Estimates, from a fitted model

ML-estimated lattice constant c [Å]
tetragonal Nb2Ir (I4/mcm): 5.78
I-4 CuHgGeBiSe4: 12.83
tetragonal Ca0.24Fe0.06La1.25Ba1.45Cu3O6.4 (P4/mmm): 10.48
tetragonal HfCuVAs (P4/nmm): 7.84
I4/mcm Sc(MgIr)2: 6.82
P31m Cs2Li18P17: 8.02
trigonal Eu3BMoO9 (P3): 6.47
tetragonal Tl6Se0.95S0.05I4 (P4/mnc): 9.85
rhombohedral Pr0.08Ho0.92 (R-3m): 12.43
tetragonal Cu0.55Ga0.2Ge0.8S2 (I-42d): 12.91
P63/mmc Sc0.28Nb0.72Fe2: 8.57
tetragonal Na2Dy2Ti3O10 (I4/mmm): 19.56
tetragonal Cs4HgCl6 (P4/mnc): 12.97
tetragonal YNi2Sn2 (I4/mmm): 10.49
hexagonal Tb3SmSO9 (P63): 7.20
tetragonal B2.46P0.54Mo5 (I4/mcm): 8.34
I4/mmm Y2Ti2Se2O5: 22.17